Estimates from a network trained on simulations for real and hypothetical materials.

At the ML-DFT-HSE06 level, Na2ReN3 (Cmc21) shows an estimated band gap of 2.81 eV.
At the ML-HSE06 with spin–orbit coupling level, Ga0.4375Al0.5625P/GaAs, (001) orientation, at the in-plane lattice constant of GaP (remark: this method failed a lab check) shows an electron barrier from the first layer into the second of 0.27 eV.
According to ML-DFT-r2SCAN, U2Zn6Ge2Ru (P-1) has a shear modulus of 48.3 GPa.
According to ML-DFT-r2SCAN, Cd/Ge site exchange in Sc2CdGe2 (P4/mbm) (charge: 0) has an energy to exchange two nearby atoms of 1.62 eV.
According to ML-DFT-r2SCAN, Sr2CaNpO6 (P21/c) has an estimated band gap of 2.30 eV.
According to ML-DFT-r2SCAN, ZnO(0001) contacted by Co has an interface energy of 2.49 J/m².
At the ML-DFT-r2SCAN level, the (001) face of W2Co2Ni2SnGe (Amm2) shows a surface energy of 1.46 J/m².
According to ML-DFT-HSE06, Cs2Li4Co2O5 (P42/mnm) has an estimated band gap of 3.62 eV.
According to ML-r²SCAN with hybrid band edges, amorphous Ga0.6Y0.4O1.5 deposited on Ge7Sn (remark: a learned potential made the glass; this method failed a lab check) has an electron barrier of 1.79 eV.
According to ML-DFT-HSE06, Ag2ScInS4 (I-4) has an estimated band gap of 2.54 eV.
According to ML-r²SCAN+U, K3BiO4 (P-1) (remark: without LO-TO splitting) has a highest zone-center phonon frequency of 614 cm⁻¹.
According to ML-DFT-r2SCAN, Na3NpO4(OH)2·2H2O (P21/c) has a bulk modulus of 37.9 GPa.
At the ML-DFT-HSE06 level, Sb2TeS2 (P21/c) shows an electronic permittivity of 11.2.
According to ML-RPBE, the (010) surface of Ni4B2Bi (Pnma) has an adsorption energy of N by RPBE of 0.89 eV.
According to ML-DFT-r2SCAN, Mg2Au3Sn (P4/mmm) has a shear modulus of 18.6 GPa.
At the ML-DFT-r2SCAN level, Ru2CuSn (Ama2) shows a bulk modulus of 209 GPa.
According to ML-DFT-r2SCAN, Li3CaCuN2 (C2/m) has an estimated band gap of 0.65 eV.
At the ML-r²SCAN+rVV10 with HSE06 band edges level, the RuO2(110)–single-layer SnSe interface (remark: this method failed a lab check) shows an electron barrier of 0.99 eV.
At the ML-r²SCAN+rVV10 level, V_Ge^{×} in BiGeSb3 (P-31m) (μ_Ge at the Ge-rich limit) shows a formation energy of 0.97 eV.
According to ML-DFT-r2SCAN, V_Pt^{×} in ScMgIrPt (F-43m) (μ_Pt at the Pt-rich limit) has a formation energy of 1.94 eV.
At the ML model of a dielectric-dependent hybrid with spin–orbit coupling level, KSb0.75Ta0.25O3/AgSb0.5Ta0.5O3, (001) orientation, at the in-plane lattice constant of SrTiO3 (remark: this method failed a lab check) shows a hole barrier from the first layer into the second of -0.99 eV.
According to ML-DFT-r2SCAN, the (3-1-21) face of MgGeWO6 (P-31c) has a surface energy of 0.89 J/m².
According to ML-DFT-r2SCAN, Sc2TiSi3Pt13 (Fmmm) has a plasma frequency of 2.74 eV.
According to ML-r²SCAN+rVV10 with HSE06 band edges, the Rh(100)–single-layer WSe2 interface (remark: this method failed a lab check) has an electron barrier of 0.96 eV.